A fitted model's guesses for possibly hypothetical materials (not calculations).

Calculations on Zn(0001) on WO3(001) (monoclinic tungsten trioxide structure) with ML-r2SCAN+rVV10 with HSE06 band edges yield an E$_c$ − E$_F$ at the interface of 0.33 eV.

With ML-r2SCAN+rVV10 with HSE06 band edges, we obtain for Ba(110) on WO3(−101) (monoclinic tungsten trioxide structure) an E$_c$ − E$_F$ at the interface of -0.10 eV.

Calculations on the K(110)/scheelite-type CaWO$_4$(001) interface with ML-r2SCAN+rVV10 with HSE06 band edges yield an E$_c$ − E$_F$ at the interface of 0.35 eV.

Calculations on the Sc(0001)/rock salt-type KCl(110) interface with ML-r2SCAN+rVV10 with HSE06 band edges yield an E$_c$ − E$_F$ at the interface of 1.01 eV.

Calculations on the Sn(100)/rock salt-type KCl(110) interface with ML-r2SCAN+rVV10 with HSE06 band edges yield an E$_c$ − E$_F$ at the interface of 2.94 eV.

With ML-r2SCAN+rVV10 with HSE06 band edges, we obtain for Fe(110) on B2O3(01−11) (trigonal boria structure) an E$_c$ − E$_F$ at the interface of 3.29 eV.

Calculations on the Ce(111)/rock salt-type LiF(001) interface with ML-r2SCAN+rVV10 with HSE06 band edges yield an E$_c$ − E$_F$ at the interface of 4.41 eV.

Calculations on the Na(110)/SiO$_2$(001) (α-cristobalite type) interface with ML-r2SCAN+rVV10 with HSE06 band edges yield an E$_c$ − E$_F$ at the interface of 2.27 eV.